Estimates for ideal, clean interfaces

## tetragonal iron palladium (001) deposited on cubic gallium arsenide (111)B
estimated r2SCAN+rVV10 results
remark: this method failed a lab check: work of separation
W_sep: 2.61 J/m^2